A fitted model's guesses (not simulated directly):

At the ML model of the study of a defect (r2SCAN, against HSE06's band edges) level, interstitial H in HfTiO4 (P-1) (remark: further charges may be stable) shows a defect formation energy at mid-gap under the most favorable growth conditions of 0.21 eV.
At the ML-r2SCAN with HSE06 band edges level, B on Ta's site in Sr2InTaO6 (C2/m) (in the growth that favours it most) (remark: further charges may be stable) shows a defect formation energy at mid-gap of 1.50 eV.